Properties predicted by machine learning for known or invented materials (not calculations):

ML-r2SCAN+rVV10 shifted to the HSE06 gap gives Sr₃Bi₄O₉ in P2₁/m, no. 11 a direct absorption onset at α = 10 μm⁻¹ of 3.82 eV.
ML-r2SCAN shifted to the HSE06 gap gives TaON in P21/c a direct absorption onset at α = 10 μm⁻¹ of 3.79 eV.